Estimates for ideal, clean interfaces

ML-predicted r2SCAN+rVV10 run on Pm-3m Pd3Sn(111) on a P6_3/mmc AgCoO2(0001) substrate (remark: this method failed a lab check: work of separation) finished: work of separation W_sep = 2.4 J/m2
ML-predicted r2SCAN+rVV10 run on P6_3mc MoN(11-20) on a Pm-3m ZrRh3(111) substrate finished: work of separation W_sep = 4.4 J/m2
ML-predicted r2SCAN+rVV10 run on Os(0001)–N-terminated Ti3AlN(111) interface (remark: this method has passed no lab check, and failed one on pairs that react) finished: work of separation W_sep = 4.5 J/m2
ML-predicted r2SCAN+rVV10 run on Im-3m W(100) on a P6_3/mmc Ti2InN(0001) substrate finished: work of separation W_sep = 5.1 J/m2
ML-predicted r2SCAN+rVV10 run on I4/mmm Ba2PbO4(112) on a P-3m1 BaMg2Bi2(10-11) substrate finished: work of separation W_sep = 1.3 J/m2
ML-predicted r2SCAN+rVV10 run on Fm-3m Au(111) on I-42d AgInSe2(110) (remark: this method failed a lab check: work of separation) finished: work of separation W_sep = 0.9 J/m2
ML-predicted r2SCAN+rVV10 run on Fm-3m Co2MnGe(110) on a Pnma Sb2Se3(100) substrate (remark: this method failed a lab check: work of separation) finished: work of separation W_sep = 1.7 J/m2
ML-predicted r2SCAN+rVV10 run on P6_3/mmc Tm(0001) on a Fm-3m Rb2PtCl6(111) substrate (remark: this method failed a lab check: work of separation) finished: work of separation W_sep = 2.3 J/m2
ML-predicted r2SCAN+rVV10 run on P2_1/c Pb2O3(10-2) on a P6_3/mmc Li3P(10-10) substrate finished: work of separation W_sep = 1.2 J/m2
ML-predicted r2SCAN+rVV10 run on Fm-3m HoS(100) on Pbam Y4C5(010) finished: work of separation W_sep = 1.5 J/m2
ML-predicted r2SCAN+rVV10 run on P6_3/mmc Co(0001) on an I4_1/amd Sn(100) substrate finished: work of separation W_sep = 2.7 J/m2
ML-predicted r2SCAN+rVV10 run on Fm-3m Ag(111) on a P4_2/mmc PtS(112) substrate (remark: this method failed a lab check: work of separation) finished: work of separation W_sep = 1.7 J/m2
ML-predicted r2SCAN+rVV10 run on R-3m Sr3V2O8(01-12) on a Fm-3m K2Pt(110) substrate finished: work of separation W_sep = 1 J/m2
ML-predicted r2SCAN+rVV10 run on Fm-3m Ir(111) on an I4_122 CdAs2(100) substrate (remark: this method failed a lab check: work of separation) finished: work of separation W_sep = 2.2 J/m2
ML-predicted r2SCAN+rVV10 run on Pm-3m Ni3Si(100) on a C2/m CoGe(110) substrate finished: work of separation W_sep = 4.2 J/m2
ML-predicted r2SCAN+rVV10 run on Pbcn Mo2C(010) on a Fm-3m Ac(111) substrate finished: work of separation W_sep = 3.4 J/m2
ML-predicted r2SCAN+rVV10 run on Im-3m Cs(110) on a Fm-3m TiN(100) substrate finished: work of separation W_sep = 0.3 J/m2
ML-predicted r2SCAN+rVV10 run on CuPd(110)–C49-type TiSi2(111) interface (remark: this method has passed no lab check, and failed one on pairs that react) finished: work of separation W_sep = 3.5 J/m2
ML-predicted r2SCAN+rVV10 run on P6_3/mmc ZrNi3(10-10) on a R-3m Bi4Te3(10-14) substrate (remark: this method failed a lab check: work of separation) finished: work of separation W_sep = 2.4 J/m2
ML-predicted r2SCAN+rVV10 run on Pm-3m LuMg(110) on Pm-3m TbHg(110) finished: work of separation W_sep = 2.4 J/m2
ML-predicted r2SCAN+rVV10 run on R-3m PtCoO2(0001) on an I4/mmm Pa(110) substrate finished: work of separation W_sep = 7.1 J/m2
ML-predicted r2SCAN+rVV10 run on C2/m Ni3Sn4(20-1) on a Fd-3m Y2Ti2O7(110) substrate (remark: this method failed a lab check: work of separation) finished: work of separation W_sep = 0.7 J/m2
ML-predicted r2SCAN+rVV10 run on Cmcm ZrGe2(010) on a Pm-3m Sc3InN(110) substrate finished: work of separation W_sep = 2.6 J/m2
ML-predicted r2SCAN+rVV10 run on Pnma PbBr2(001) on F-43m InSb(111)A finished: work of separation W_sep = 0.4 J/m2